Ti5B8N (space group R-3m, rhombohedral) by ML-DFT-PBEsol → resistivity at 300 K 9.7 μΩ cm
Cs4Rb2SbAs (space group P-6m2) by ML-DFT-HSE06 → predicted band gap 0.52 eV
HCuPO4 (space group P21/c, monoclinic) by ML-DFT-r2SCAN (remark: without LO-TO splitting) → highest zone-center phonon frequency 3269 cm⁻¹
crystalline NiW gate on a-Al2O3 by ML-DFT-r2SCAN (remark: a learned potential made the glass; this method failed a lab check) → effective work function 4.38 eV
ZnSiAs2 (zinc silicon arsenide) (space group I-42d, tetragonal), Si-on-Zn antisite by ML-DD-RSH-CAM (remark: further charges may be stable) → transition level above valence band (+1/0) 1.35 eV
Co3Sc gate on a-HfO2 by ML-DFT-r2SCAN (remark: a learned potential made the glass) → unrelaxed work of separation 3.36 J/m²
MgCo4S8 (space group F-43m) by ML-DFT-r2SCAN → formation energy -0.56 eV per atom
Zr2FeSi (space group Amm2, orthorhombic) by ML-DFT-r2SCAN → mean linear thermal expansion at 300 K 8.1 ppm/K
Rb2KInF6 (space group R-3, rhombohedral) by ML-DFT-r2SCAN → hole mass 13.1 m_e
YAuTe2 (space group P-421m), (201) surface by ML-DFT-r2SCAN → ionization potential 5.00 eV
SrCaIrAl (space group R3m) by ML-DFT-r2SCAN → shear modulus 11.1 GPa
amorphous Ge10S53Se37 by ML-r2SCAN+D3 (remark: a learned potential made the glass) → formation energy 0.01 eV/atom